Machine-learning estimates, not calculations

[surrogate r²SCAN+rVV10] tetragonal Nb3Si2(100)/orthorhombic Pd7Se4(010) stack: ideal work of separation = 3.7 J m-2